Properties predicted by machine learning for known or invented materials (not calculations).

Q: What does ML-r²SCAN give for a (22-1) slab of LaMoN3 [C2/c]?
A: The ionization energy is 5.05 eV.

Task: estimate the ML-r2SCAN+rVV10 with HSE06 band edges result for the tetragonal VNi3(112)/cubic Si(110) interface, fit 4 (remark: this method failed a lab check).
Answer: Schottky barrier height for electrons 0.58 eV

Q: What does ML-r2SCAN+rVV10 give for Li3O2S2Ta [Cmm2] (at T = 300 K)?
A: The κ_lat without phonon-isotope scattering is 5.4 W/(m K).

Task: estimate the ML-r2SCAN+rVV10 result for an orthorhombic RbO(011)/rhombohedral MgCO3(10-14) stack (remark: this method failed a lab check).
Answer: interface separation energy 0.23 J/m2

Q: What does ML-r2SCAN+rVV10 with HSE06 band edges give for the YTaO4(010)–Sc(0001) interface?
A: The Schottky barrier height for electrons is 1.00 eV.

Task: estimate the ML-r²SCAN result for MgO3Ta [Pnma].
Answer: effective hole mass 1.80 m_e

Task: estimate the ML-r2SCAN+rVV10 result for the (121) surface of Pr3SbO [Pnma].
Answer: work function φ 2.93 eV

Q: What does ML-r2SCAN+rVV10 give for amorphous Ge65Sb9S26 (remark: a learned potential made the glass)?
A: The formation energy E_f is 0.02 eV per atom.

Task: estimate the ML-r²SCAN result for Cu6VZn5 [Cmmm] (remark: without LO-TO splitting).
Answer: maximum zone-center phonon frequency (no LO-TO splitting) 255 cm-1

Task: estimate the ML-r2SCAN with HSE06's shift result for amorphous Ta-Y-Ge-O (cation ratio Ta:Y:Ge = 44:38:18) (remark: a learned potential made the glass; this method failed a lab check).
Answer: estimated Tauc-plot optical bandgap 5.02 eV

Q: What does ML-r2SCAN+rVV10 with HSE06 band edges give for the Pb(111)–single-layer arsenene interface (remark: this method failed a lab check)?
A: The Schottky barrier height for electrons is 0.59 eV.

Task: estimate the ML model of the study of a defect (r2SCAN, against HSE06's band edges) result for a Si interstitial defect (Si_i) in CdTe5Zn4 [I-4] (remark: further charges may be stable).
Answer: mid-gap defect formation energy in the most favourable chemical-potential limit 3.10 eV